Estimates for ideal, clean interfaces

Within surrogate r²SCAN+rVV10, a film of Gd₂BiO₂(001) on Ir₃Ge₇(100) is found to have an ideal work of separation (W_sep) of 2.69 J/m^2.
a film of Hf₃Te₂(001) on BaAg₅(101̄0) was studied in surrogate r²SCAN+rVV10, where its ideal work of separation (W_sep) equals 0.88 J/m^2.
a film of beryllium(0001) on neodymium monoselenide (100) was studied in surrogate r²SCAN+rVV10, where its ideal work of separation (W_sep) equals 1.71 J/m^2.
a film of ZrRh₃(100) on zirconium diboride (112̄0) was studied in surrogate r²SCAN+rVV10, where its ideal work of separation (W_sep) equals 4.9 J/m^2.